tetragonal Ge3Si (I-42d), Li_i defect by ML-r2SCAN with HSE06 band edges (remark: further charges may be stable) => transition level above valence band (+1/0) 1.1 eV
CuZn(110) on top of NaF(001) by ML-r2SCAN+rVV10 (remark: this method failed a lab check) => work of separation 0.3 J/m²
orthorhombic Ta4SiSn (Immm), (011) facet by ML-r2SCAN+rVV10 => work function 4.3 eV
Pt(110) on top of cubic CuI(110) by ML-r2SCAN+rVV10 with HSE06 band edges (remark: this method failed a lab check) => electron barrier 1.7 eV
orthorhombic MgMoTeO6 (magnesium tellurite molybdate) (P21212), N_O defect by ML-HSE06 (remark: further charges may be stable) => transition level above valence band (0/-1) 1.3 eV
ZnS(001) covered by ZrW2 by ML-r2SCAN with HSE06 band edges (remark: this method failed a lab check) => electron barrier 1.0 eV
monoclinic Ge7Si9 (Pm), P_Si defect, Δμ at the growth limit of lowest defect ΔHf by ML-r2SCAN with HSE06 band edges (remark: further charges may be stable) => formation energy with Fermi level in mid gap 0.6 eV
tetragonal TiCeGe (P4/nmm), (102) facet by ML-r2SCAN => work function 3.3 eV
amorphous Sb42Ge26S32 by ML-HSE06 (remark: a learned potential made the glass) => predicted gap without tail states 1.4 eV
monoclinic Zn2La4N (C2/m) by ML-r2SCAN => formation energy -0.6 eV/atom
tetragonal RhMgSr2 (P4/mmm) by ML-r2SCAN => formation energy -0.1 eV/atom
orthorhombic CaBaSi (Pnma), V_Ca defect, Δμ at the growth limit of lowest defect ΔHf by ML-r2SCAN with HSE06 band edges (remark: further charges may be stable) => formation energy with Fermi level in mid gap 1.8 eV
Y3Mg6Zr6Ti2FeC6 (P1), (111) surface by ML-r2SCAN => adsorption energy of F by r2SCAN -3.1 eV
Bi2Se3(0001) on top of SiGe(110) by ML-r2SCAN+rVV10 with HSE06 band edges => valence offset (film less substrate) -0.5 eV
Pnma NiGe(011) on P-4m2 AlInP2(100) [zincblende (110)] by ML-r2SCAN+rVV10 with HSE06 band edges (remark: this method failed a lab check) => electron barrier 1.1 eV
tetragonal Al8Cr4La (I4/mmm) by ML-r2SCAN, quasi-harmonic to first order => mean linear thermal expansion at 300 K by r2SCAN 12 10⁻⁶/K
hexagonal In (indium metal) (P63/mmc), dilute solid solution of titanium by ML-r2SCAN => heat of solution from its element 0.4 eV
tetragonal In4Sr11BaO16F4 (P422) by ML-r2SCAN => predicted band gap 2.8 eV
rhombohedral PtMgBa2 (R3m) by ML-r2SCAN => bulk modulus 16 GPa
orthorhombic Sr6Mg9Ge4Au2 (Cccm) by ML-r2SCAN => formation energy -0.5 eV/atom
diamond(110) covered by Eu by ML-r2SCAN => interface energy 3.4 J/m²
cubic V6GeAs (Pm-3), (211) facet by ML-r2SCAN => surface energy 2.4 J/m2
two-layer ZnAu2S4 (bulk space group 186) by ML-r2SCAN+rVV10 (remark: this method failed a lab check) => work of separation 0.34 J/m²
Si27.9La8.4Ca3.6O36.7N23.5 glass by ML-r2SCAN (remark: a learned potential made the glass) => static dielectric constant 11
monoclinic Co3O4 (tricobalt tetraoxide) (P21/c), neutral V_Co defect, Co-rich growth conditions by ML-r2SCAN+rVV10 => formation energy 3.8 eV
Y-Hf-Sr-O glass (cation ratio Y:Hf:Sr = 87:9:4) by ML-r2SCAN+rVV10 (remark: a learned potential made the glass) => formation energy -3.8 eV/atom
titanium lanthanum oxide glass (Ti0.51La0.49O1.755) by ML-r2SCAN+rVV10 (remark: a learned potential made the glass) => density 5.3 g/cm³
RhCuSi2 (P-6) by ML-r2SCAN => plasma frequency 4.3 eV
ZrSe2 monolayer in contact with Co(10-10) by ML-r2SCAN+rVV10 => unrelaxed work of separation 1.3 J/m²
TiAlN2(001) [rock salt (100)] on top of Ca2Ga2O5(010) by ML-r2SCAN+rVV10 with HSE06 band edges (remark: this method failed a lab check) => electron barrier 0.4 eV
tetragonal V2Si (I4/mcm), (312) facet by ML-r2SCAN+rVV10 => work function 4.3 eV
MgGaF5 (P212121) by ML-r2SCAN => bulk modulus 68 GPa